# A fitted model's guesses for possibly hypothetical materials (not calculations)

With ML-DFT-HSE06, we obtain for substitutional Al on the Zn site (Al_Zn) in Zn₂HgS₃ (Fdd2, No. 43) (remark: further charges may be stable) a (1+/0) level relative to the valence band maximum of 2.10 eV. With ML-r²SCAN+rVV10, we obtain for glassy Al₀.₈₃N₀.₁₂H₀.₀₅ (ρ = 2.383 g/cm³) (remark: a learned potential made the glass) a formation energy relative to the pure elements of -0.11 eV atom⁻¹. Calculations on Ir and Y on each other's sites in Y3Ir (Pnma) (charge: 0) with ML-DFT-r2SCAN yield a defect formation energy E_form of a closely spaced antisite pair of 4.78 eV. Calculations on SnBr (Fm-3m) with ML-DFT-r2SCAN yield a predicted E_gap of 0.00 eV. With an ML model of a dielectric-dependent hybrid with spin–orbit coupling, we obtain for a Ba₀.₅Sr₀.₅Ti₀.₅Ge₀.₅O₃/SrTiₓGe₁₋ₓO₃ (x = 0.25) heterostructure on Sr₀.₅Pb₀.₅SnO₃(001) (remark: this method failed a lab check) a ΔEv (first layer relative to the second layer) of -0.08 eV. Calculations on SnNa₂P (C2/c, No. 15) with ML-DFT-r2SCAN yield a r2SCAN-BTE orientationally averaged lattice thermal conductivity at room temperature in the isotopically pure limit of 0.93 W/m·K. With ML-DFT-r2SCAN, we obtain for a-SiO₂/(Tb,La)Ox/a-HfO₂ (Tb:La = 75:25 in the interlayer) (remark: a learned potential made the glass; this method failed a lab check; the HfO2 is largely crystalline) a gate threshold voltage shift of -0.477 V. Calculations on glassy silicon magnesium titanium oxynitride (Si₀.₇₂Mg₀.₂₁Ti₀.₀₇O₁.₂₁₅N₀.₃₈₄) with ML-DFT-r2SCAN (remark: a learned potential made the glass) yield an energy of formation (E_form) of -2.43 eV atom⁻¹. With ML-r²SCAN+rVV10, we obtain for glassy Zr₀.₈₄K₀.₁₆Ox (remark: a learned potential made the glass) a Young's modulus of elasticity of 112 GPa. With ML-DFT-PBEsol, we obtain for Ba3Au6Zr (P21/m) a predicted E_gap of 0.00 eV. With ML-r²SCAN with HSE06 band edges, we obtain for substitutional Al on the Mg site (Al_Mg) in BeMgS₂ (I4̄2d, No. 122) (remark: further charges may be stable) a (1+/0) level relative to the valence band maximum of 3.95 eV. Calculations on amorphous SiO2/HfO2 with an oxide layer of 75% Eu and 25% Tc with ML-DFT-r2SCAN (remark: a learned potential made the glass; this method failed a lab check; the HfO2 is largely crystalline) yield a gate threshold voltage shift of -0.368 V. With ML-r²SCAN+rVV10, we obtain for monolayer HfSe2 on NiSi2(110) a Wad (unrelaxed) of 0.36 J/m². With ML-r²SCAN+rVV10 with HSE06 band edges, we obtain for the CsCl-type TlCl(110)/rhombohedral Bi₂Se₃(0001) heterojunction a ΔEv (film relative to the substrate) of -0.11 eV. With ML-r²SCAN with HSE06 band edges, we obtain for substitutional F on the O site (F_O) in V₂O₅ (Cc, No. 9) (in the growth environment that most promotes this defect) (remark: further charges may be stable) a defect formation energy at mid-gap of -0.77 eV. Calculations on ScHfPd2 (Fm-3m) with ML-DFT-r2SCAN yield a ħω_p of 5.90 eV. With ML-DFT-r2SCAN, we obtain for In₅Co₈Hf₅(310) surface (I4/m, No. 87) a surface formation energy of 1.85 J/m². Calculations on Zr2Cu on InGaP2(001) with ML-DFT-r2SCAN yield an interface energy E_int of -1.47 J/m². With ML-DFT-r2SCAN, we obtain for W₂Cs₆O₉ (R32, No. 155) a G of 6.5 GPa. With ML-DFT-r2SCAN, we obtain for Al₂IrCo(112) surface (P4/mmm, No. 123) a surface formation energy of 2.36 J/m². With ML-r²SCAN+rVV10, we obtain for SnNaAs (P6₃mc, No. 186) a conduction-band effective mass of 0.216 m_e. With ML-DFT-r2SCAN, we obtain for BaV2O6 (P-1) a conduction-band effective mass of 7.0 m_e. Calculations on Mg₂OSe (Pmmn, No. 59) with ML-DFT-HSE06 yield an electronic contribution to the dielectric constant of 4.67. Calculations on glassy Ti₀.₃₇Sc₀.₃₃Ta₀.₃O₁.₉₈ with ML-r²SCAN+rVV10 (remark: a learned potential made the glass) yield a Young's modulus of elasticity of 116 GPa. Calculations on Al₄Tm₁₀Si₆O(011) surface (Immm, No. 71) with ML-DFT-r2SCAN yield an electron work function of 3.56 eV. With ML-r²SCAN with HSE06's shift, we obtain for glassy Te₀.₄₄S₀.₃₈Hf₀.₁₈ (remark: a learned potential made the glass; this method failed a lab check) a predicted Eg (Tauc) of 1.03 eV. Calculations on the interchange of one Co atom and one Si atom in Co₃Si (I4/mcm, No. 140) (charge: 0) with ML-DFT-r2SCAN yield a defect formation energy E_form of a closely spaced antisite pair of 0.66 eV. Calculations on MgNb deposited on a-Al₂O₃ with ML-DFT-r2SCAN (remark: a learned potential made the glass) yield a W_sep (unrelaxed) of 1.64 J/m². With ML-DFT-r2SCAN, we obtain for Pt₄AlY(331) surface (F4̄3m, No. 216) a surface formation energy of 1.38 J/m². Calculations on the (312) surface of Nb6Te3IrPt2Au (Pm-3) with ML-DFT-r2SCAN yield an electron work function of 4.05 eV. Calculations on Er₂O₆Se (C2/c, No. 15) with ML-DFT-HSE06 (remark: 4f levels left out) yield a predicted E_gap of 5.10 eV. Calculations on the interchange of one Bi atom and one Cd atom in BiCdS₂F (P4/nmm, No. 129) (charge: 0) with ML-r²SCAN+rVV10 yield a defect formation energy E_form of a closely spaced antisite pair of 1.04 eV.